BaPdP has a room-temperature ML-estimated room-temperature resistivity of 77 μΩ-cm.